A fitted model's guesses for possibly hypothetical materials.

At the ML-r2SCAN+U level, MgNi2C2O7 (P3m1) shows an electron effective mass for density of states calculations of 11 m_0.
According to ML-r2SCAN+rVV10, LiCa2LaS4 (P2/m) has an electron effective mass for density of states calculations of 0.7 m_0.
According to ML-DFT-r2SCAN, Sr3Zr2NpSnO12 (P-31c) has an electron effective mass for density of states calculations of 13 m_0.
At the ML-DFT-r2SCAN level, SrCa2As2 (P-3m1) shows an electron effective mass for density of states calculations of 1.7 m_0.